At the ML-r2SCAN level, trigonal V₄Ge₂CB in P-3m1 shows a plasma frequency of 3.82 eV. At the ML-r2SCAN level, Rb3ReSiH14 in C2/c shows a formation energy of -0.23 eV/atom. At the ML-r2SCAN level, tetragonal Ga₃IrSc₄ in P4/mmm shows a bulk modulus of 100 GPa. According to ML-r2SCAN, orthorhombic CaTeS₄ in Pbcn (calculated at 300 K) has an isotopically pure lattice thermal conductivity of 1.44 W/(m K).